Within ML-r²SCAN, Ca1 S9 Si3 Ti1 [P-6c2, No. 188] is found to have a distance to the next valence band of 0.007 eV.
Within ML-r²SCAN, As1 Ba2 F1 O4 [Pnnm, No. 58] is found to have a distance to the next valence band of 0.000 eV.
Cs3BiCl6 [C2/c] was studied in ML-r²SCAN+rVV10, where its distance to the next valence band equals 0.001 eV.
Ce2 Rb3 S6 Tl1 [C2/m, No. 12] was studied in ML-r²SCAN+rVV10, where its distance to the next valence band equals 0.662 eV.
Ba1 Ga2 Te4 [Cccm, No. 66] was studied in ML-r²SCAN+rVV10, where its distance to the next valence band equals 0.001 eV.
Within ML-r²SCAN, Cs1 Na3 Pb1 S4 [P-1, No. 2] is found to have a distance to the next valence band of 0.006 eV.
Within ML-r²SCAN+rVV10, Ba2 Cl2 Mg1 O2 [I4/mmm, No. 139] is found to have a distance to the next valence band of 0.255 eV.
Fe4 O11 V2 [P-1, No. 2] was studied in ML-r²SCAN, where its distance to the next valence band equals 0.023 eV.
Within ML-r²SCAN+U, Sr6CaW4O18 [P1] is found to have a distance to the next valence band of 0.501 eV.
CaSr3Sn4O12 [Pm] was studied in ML-r²SCAN, where its distance to the next valence band equals 0.005 eV.
Within ML-r²SCAN, Ca1 F4 Ra1 [C2/c, No. 15] is found to have a distance to the next valence band of 0.004 eV.
Within ML-r²SCAN+rVV10, Al1 Sc1 Te3 [Pm, No. 6] is found to have a distance to the next valence band of 0.203 eV.
Within ML-r²SCAN+rVV10, Cu1 La1 S3 Sn1 [P2₁/m, No. 11] is found to have a distance to the next valence band of 0.087 eV.
Within ML-r²SCAN, Ba3Tm2Te5IBr [P-1] is found to have a distance to the next valence band of 0.031 eV.
Within ML-r²SCAN+rVV10, B12 Cl3 H7 [F222, No. 22] is found to have a distance to the next valence band of 0.001 eV.
Within ML-r²SCAN+rVV10, CuTe2Cl [P21/c] is found to have a distance to the next valence band of 0.003 eV.